Estimated by a model fitted to DFT

* BiInO3(100)/ZnAl2O4(110) junction: ML-predicted r2SCAN+rVV10 work of separation 2.74 J m⁻²
* In(001)/ZrB2(0001) junction: ML-predicted r2SCAN+rVV10 work of separation 2.89 J m⁻²
* P63/mmc Zn(10-10) on I-42d AgInTe2(110): ML-predicted r2SCAN+rVV10 (remark: this method failed a lab check: work of separation) work of separation 0.64 J m⁻²
* P63/mcm Zr5Ge3(10-10) on P6/mmm LaCu2(10-11): ML-predicted r2SCAN+rVV10 work of separation 2.67 J m⁻²
* Ni3P(101)/Zr(0001) junction: ML-predicted r2SCAN+rVV10 work of separation 4.34 J m⁻²
* rutile-type TiO2(101)–TiN(001) interface: ML-predicted r2SCAN+rVV10 (remark: this method failed a lab check: a work of adhesion's change between two substrates) work of separation 1.17 J m⁻²
* PrHg(110)/RuSb2(110) junction: ML-predicted r2SCAN+rVV10 (remark: this method failed a lab check: work of separation) work of separation 1.77 J m⁻²
* Cu2SnS3(010)/rhombohedral LaAlO3(11-20) junction: ML-predicted r2SCAN+rVV10 work of separation 1.06 J m⁻²
* Nb(110)/SnO(001) junction: ML-predicted r2SCAN+rVV10 (remark: this method failed a lab check: work of separation) work of separation 1.47 J m⁻²
* P-31c Ti3O(0001) on Im-3m W(110): ML-predicted r2SCAN+rVV10 work of separation 5.94 J m⁻²
* Pd2Si(0001)/Hf3Al3C5(0001) junction: ML-predicted r2SCAN+rVV10 work of separation 3.17 J m⁻²
* Mo2GaC(10-10)/MgAu(100) junction: ML-predicted r2SCAN+rVV10 work of separation 1.67 J m⁻²
* Cu3TaTe4(100)/SnF4(001) junction: ML-predicted r2SCAN+rVV10 work of separation 0.44 J m⁻²
* Cu(111)/Ga4GeO8(20-1) junction: ML-predicted r2SCAN+rVV10 (remark: this method failed a lab check: work of separation) work of separation 0.71 J m⁻²
* NaF(100)/OsAl2(101) junction: ML-predicted r2SCAN+rVV10 work of separation 0.78 J m⁻²
* TiAl(001)/NiMnSb(110) junction: ML-predicted r2SCAN+rVV10 work of separation 3.68 J m⁻²
* HfO2(010) [Pbca]/Si2N2O(110) junction: ML-predicted r2SCAN+rVV10 work of separation 3.04 J m⁻²
* Im-3m Ir3Ge7(100) on Pm-3m TbHg(100): ML-predicted r2SCAN+rVV10 work of separation 3.3 J m⁻²
* C54-type TiSi2(111)–Cd(0001) interface: ML-predicted r2SCAN+rVV10 (remark: this method has passed no lab check, and failed one on pairs that react) work of separation 1.02 J m⁻²
* I4/mmm Gd2BiO2(001) on I4/mmm TaNi2(001): ML-predicted r2SCAN+rVV10 work of separation 2.7 J m⁻²
* Pm(0001)/Mo2GaC(10-10) junction: ML-predicted r2SCAN+rVV10 work of separation 2.82 J m⁻²
* MgB2(0001)/Pt3Si(10-1) junction: ML-predicted r2SCAN+rVV10 work of separation 3.19 J m⁻²
* Zr(10-10)/Ta4AlC3(0001) junction: ML-predicted r2SCAN+rVV10 work of separation 4.29 J m⁻²
* Ti2O(0001)/GaSb(111)A junction: ML-predicted r2SCAN+rVV10 (remark: this method failed a lab check: work of separation) work of separation 2.73 J m⁻²